# A fitted model's guesses for possibly hypothetical materials

formula  space group  functional  maximum local moment m_max [μB]
Y3In2GaCo5Cu2Ge  P4mm, no. 99  ML-r2SCAN  1.51
Sn3Sb10Mo2As3  P4/m, no. 83  ML-r²SCAN+rVV10  0.58